We used a machine-learned model to estimate what the named method would give for every value below; these are not calculations or measurements. Some random noise has been added.

The work of separation for a layer of Sn(100) on a substrate of V-terminated SrVO$_{3}$(001) with 8.2 Cl atoms per square nanometre sandwiched between them (remark: not checked against measurements), according to ML-predicted r²SCAN, is 0.37 J/m2.
Using ML-predicted r²SCAN+rVV10, we find that the work of separation after relaxation for the W(110)/TiN(110) interface with B at a coverage of 0.55 ML (remark: this method has passed no lab check, and failed one on pairs that react) is about 3.9 J/m2.
The ML-predicted r²SCAN prediction for the relaxed separation energy per unit area of Ag(001) bonded to quartz-structured SiO$_{2}$(0001) with 8.8 atoms/nm² of S in between (remark: not checked against measurements) is 0.0 J/m2.
The table lists the ML-predicted r²SCAN relaxed film-substrate work of separation for Au(111)/NiSi$_{2}$(110) with 13.5 H atoms per square nanometre between film and substrate (remark: not checked against measurements) as about 0.2 J/m2.
Note that the ML-predicted r²SCAN+rVV10 separation energy per unit area (after relaxation, impurity kept on the side that minimizes the energy) for the interface between Ir(111) and polar orthorhombic hafnia-structured HfO$_{2}$(110) containing O at a dose of 1.4e15 cm^-2 (remark: this method failed a lab check: a work of adhesion's change between two substrates) is about 0.75 J/m2.
For the relaxed film-substrate work of separation of the Ag(111)-on-tetragonal zirconia-structured ZrO$_{2}$(001) interface carrying 1.2e15 Cr atoms per square centimetre (remark: not checked against measurements), ML-predicted r²SCAN yields 1.85 J/m2.
The ML-predicted r²SCAN+rVV10 result for the work of separation of the Pd(001)-on-tetragonal zirconia-structured ZrO$_{2}$(101) interface carrying 8.8e14 atoms/cm² of Cl (remark: this method failed a lab check: a work of adhesion's change between two substrates) is 0.6 J/m2.
Within ML-predicted r²SCAN+rVV10, the impurity-modified work of separation for Ir(111) bonded to V-terminated VB$_{2}$(0001) with 9.3 B atoms per square nanometre in between (remark: this method has passed no lab check, and failed one on pairs that react) comes to 4.75 J/m2.
